# Machine-learning estimates for known or invented materials

Q: What does ML-DFT (r2SCAN) give for La3Si2O8Br (C2/c) (at 300 K)?
A: The τ_median of heat-conducting phonons is 3.48 ps.

Task: estimate the ML-r²SCAN+rVV10 result for BiSbTe2Se (R3m) (at 300 K).
Answer: τ_median of heat-conducting phonons 17.9 ps

Task: estimate the ML-DFT (r2SCAN) result for Ca6SiO8 (Fm-3m) (at 300 K).
Answer: τ_median of heat-conducting phonons 8.5 ps

Task: estimate the ML-r²SCAN+rVV10 result for Cs4Li4CaCuAs3 (P-3m1) (at 300 K).
Answer: τ_median of heat-conducting phonons 6.2 ps

Q: What does ML-r²SCAN+U+rVV10 give for YO(OH) (Cmc2_1) (at 300 K)?
A: The τ_median of heat-conducting phonons is 8.6 ps.

Task: estimate the ML-r²SCAN+U result for YLuO3 (Pnma) (at 300 K).
Answer: τ_median of heat-conducting phonons 2.78 ps

Task: estimate the ML-r²SCAN+rVV10 result for Na4Cu2O3 (Cmcm) (at 300 K).
Answer: τ_median of heat-conducting phonons 6.2 ps

Q: What does ML-DFT (r2SCAN) give for K2CaTaAs3 (Pnma) (at 300 K)?
A: The τ_median of heat-conducting phonons is 6.2 ps.

Task: estimate the ML-DFT (r2SCAN) result for SnGe2O5 (C2/c) (at 300 K).
Answer: τ_median of heat-conducting phonons 4.7 ps

Task: estimate the ML-DFT (r2SCAN) result for Ba3SnF10 (Cmcm) (at 300 K).
Answer: τ_median of heat-conducting phonons 1.78 ps

Q: What does ML-r²SCAN+rVV10 give for Sb2Te2O (R-3m) (at 300 K)?
A: The τ_median of heat-conducting phonons is 6.8 ps.

Task: estimate the ML-DFT (r2SCAN) result for Al5O6(GaO3) (Cmc2_1) (at 300 K).
Answer: τ_median of heat-conducting phonons 15.6 ps

Q: What does ML-r²SCAN+rVV10 give for CdInGaSe4 (I-4) (at 300 K)?
A: The τ_median of heat-conducting phonons is 41.4 ps.

Task: estimate the ML-DFT (r2SCAN) result for ScFeBiTe4 (P3m1) (at 300 K).
Answer: τ_median of heat-conducting phonons 15.9 ps

Task: estimate the ML-r²SCAN+rVV10 result for Li2Cu2SnHgTe5 (I-42m) (at 300 K).
Answer: τ_median of heat-conducting phonons 26.4 ps

Task: estimate the ML-r²SCAN+U result for MoMnWO6 (Cc) (at 300 K).
Answer: τ_median of heat-conducting phonons 9.9 ps

Q: What does ML-r²SCAN+U give for CrSO4·5H2O (P-1) (at 300 K)?
A: The τ_median of heat-conducting phonons is 3.34 ps.

Q: What does ML-r²SCAN+rVV10 give for Pb2CdO2Cl2 (P1) (at 300 K)?
A: The τ_median of heat-conducting phonons is 10.0 ps.

Q: What does ML-DFT (r2SCAN) give for LiPSeS2 (R-3m) (at 300 K)?
A: The τ_median of heat-conducting phonons is 5.1 ps.

Q: What does ML-r²SCAN+U give for KLaCoWO6 (P2_1) (at 300 K)?
A: The τ_median of heat-conducting phonons is 10.7 ps.

Q: What does ML-DFT (r2SCAN) give for Cu2CoAlSe4 (I-4) (at 300 K)?
A: The τ_median of heat-conducting phonons is 68 ps.

Task: estimate the ML-r²SCAN+rVV10 result for Ca2CdZn2Te5 (I-4m2) (at 300 K).
Answer: τ_median of heat-conducting phonons 7.6 ps

Task: estimate the ML-DFT (r2SCAN) result for ordered ZnSiAs1.5Sb0.5 (C2) (at 300 K).
Answer: τ_median of heat-conducting phonons 84 ps

Q: What does ML-DFT (r2SCAN) give for scheelite-type SrZnF4 (at 300 K)?
A: The τ_median of heat-conducting phonons is 2.39 ps.

Q: What does ML-DFT (r2SCAN) give for LuGeNbO6 (P4_2nm) (at 300 K)?
A: The τ_median of heat-conducting phonons is 9.8 ps.

Task: estimate the ML-DFT (r2SCAN) result for PbBiOF3 (P4/nmm) (at 300 K).
Answer: τ_median of heat-conducting phonons 3.83 ps

Q: What does ML-DFT (r2SCAN) give for ZnCO3 (C2/m) (at 300 K)?
A: The τ_median of heat-conducting phonons is 3.91 ps.

Task: estimate the ML-r²SCAN+rVV10 result for HfSn2PbO6 (Cm) (at 300 K).
Answer: τ_median of heat-conducting phonons 8.9 ps

Task: estimate the ML-r²SCAN+rVV10 result for K2ReCl4 (P4/mmm) (at 300 K).
Answer: τ_median of heat-conducting phonons 5.1 ps

Q: What does ML-DFT (r2SCAN) give for LuWO4I (P-1) (at 300 K)?
A: The τ_median of heat-conducting phonons is 6.6 ps.

Task: estimate the ML-r²SCAN+U result for NaTiNb2FeO8 (P4/mmm) (at 300 K).
Answer: τ_median of heat-conducting phonons 2.80 ps

Task: estimate the ML-DFT (r2SCAN) result for Hf3Mg3Sc8N14 (Cm) (at 300 K).
Answer: τ_median of heat-conducting phonons 18.6 ps